Machine-learning estimates, not calculations

## c-Si, P substituting for Si as a nearest neighbour of the Si_i defect
ML-HSE06 results
binding energy of the pair in charge state +1: 0.54 eV

## rhombohedral LaAlO3 (R-3c), Li on Al's site next to Mg on Al's site
ML-HSE06 results
binding energy (positive if they attract) (Fermi level at mid-gap): -0.32 eV

## wurtzite GaN (P63mc), Ag on Ga's site next to As on N's site
ML-predicted HSE06 results
charge-conserving binding energy for Ag_Ga(+1) + As_N(+1) + h⁺ → Ag_Ga–As_N(+3): 1.79 eV

## ZrSiO4 (I41/amd), single Ta atom replacing Zr and Ca on the Zr sublattice on neighbouring sites
ML-estimated HSE06 results
pair binding energy at total charge -2: 0.1 eV

## zinc-blende GaAs, sodium on the gallium site next to an oxygen interstitial
ML-predicted HSE06 results
defect-pair binding energy for Na_Ga(0) + O_i(0) → Na_Ga–O_i(0): 0.68 eV

## rutile SnO2 (P42/mnm), Lu_Sn-Nb_Sn pair
ML-predicted HSE06 results
fixed-charge binding energy (q = +1): 0.45 eV

## wurtzite AlN, As on N's site next to Ta on Al's site
surrogate HSE06 results
binding energy of the complex formed via As_N(0) + Ta_Al(-1) → As_N–Ta_Al(-1): 0.95 eV

## MgO (Fm-3m), Ba on Mg's site next to Li on Mg's site
surrogate HSE06 results
neutral-state association energy: 1.19 eV